Predictions of a model fitted to DFT for possibly hypothetical materials (not simulated directly).

| compound | symmetry | functional | hydrostatic bulk modulus [GPa] |
|---|---|---|---|
| La4Re2Pd4Ru4CN2 | R3m | ML-r2SCAN | 162 |
| WOBr3 | P212121 | ML-r2SCAN+U | 16 |
| Nb₃ZnS₆ | P6₃22, #182 | ML-r2SCAN | 72 |
| Y3Mg3Al8 | C2/m | ML-r2SCAN | 69 |